Machine-learning estimates for possibly hypothetical materials (not simulated directly).

According to an ML model of a learned potential, amorphous Ge19Si6S75 has a density (d) of 2.1 g/cc.
According to an ML model of a learned potential, Ga₆Ge₁₃Se₇₂Si₉ glass has a density (d) of 3.8 g/cc.
According to an ML model of a learned potential, Ga₁₁Ge₁₉S₇₀ glass has a density (d) of 2.6 g/cc.
According to an ML model of a learned potential, Al₀.₅₅Sr₀.₂₅Si₀.₂O₁.₄₇₅ glass has a density (d) of 3.2 g/cc.
According to an ML model of a learned potential, GeSrTiOxNy glass (Ge:Sr:Ti = 56:40:4, O:N = 73:27) has a density (d) of 4.2 g/cc.
According to an ML model of a learned potential, AlSrOxNy glass (Al:Sr = 84:16, O:N = 73:27) has a density (d) of 3.3 g/cc.
According to an ML model of a learned potential, Ga₄₀S₅₃Si₇ glass has a density (d) of 3.3 g/cc.
At the ML model of a learned potential level, SiAlScOxNy glass (Si:Al:Sc = 69:24:7, O:N = 89:11) shows a density (d) of 2.5 g/cc.
At the ML model of a learned potential level, Si₀.₆₉Y₀.₂₈Ti₀.₀₃O₁.₈₆ glass shows a density (d) of 3.0 g/cc.
At the ML model of a learned potential level, amorphous As59La31Al10 oxide shows a density (d) of 4.5 g/cc.
At the ML model of a learned potential level, Ga₁₀Ge₅₇Se₁₂Te₂₁ glass shows a density (d) of 5.0 g/cc.
At the ML model of a learned potential level, Si₀.₇₈Al₀.₁₉Sc₀.₀₃O₁.₈₉ glass shows a density (d) of 2.3 g/cc.
According to an ML model of a learned potential, amorphous Sc66Si34 oxide has a density (d) of 3.3 g/cc.
According to an ML model of a learned potential, Ru₇Sb₅Te₈₈ glass has a density (d) of 5.8 g/cc.
According to an ML model of a learned potential, amorphous Al50Si42Sc8 oxide has a density (d) of 2.6 g/cc.
According to an ML model of a learned potential, Si₀.₄₆Ta₀.₂₉La₀.₂₅O₂.₀₂ glass has a density (d) of 4.9 g/cc.
According to an ML model of a learned potential, amorphous Sb16Ge11Ga3Se70 has a density (d) of 4.6 g/cc.
According to an ML model of a learned potential, Sb₁₆Se₆₄Te₂₀ glass has a density (d) of 5.0 g/cc.
At the ML model of a learned potential level, LaSiOxNy glass (La:Si = 65:35, O:N = 92:8) shows a density (d) of 5.2 g/cc.
According to an ML model of a learned potential, As₃₄Se₁₇Te₄₉ glass has a density (d) of 5.2 g/cc.
According to an ML model of a learned potential, amorphous Tb48Sr29Si23 oxide has a density (d) of 4.9 g/cc.
According to an ML model of a learned potential, GeAlOxNy glass (Ge:Al = 55:45, O:N = 85:15) has a density (d) of 3.5 g/cc.
According to an ML model of a learned potential, AlTaOxNy glass (Al:Ta = 68:32, O:N = 62:38) has a density (d) of 5.2 g/cc.
According to an ML model of a learned potential, ScGeSrOxNy glass (Sc:Ge:Sr = 47:37:16, O:N = 88:12) has a density (d) of 4.0 g/cc.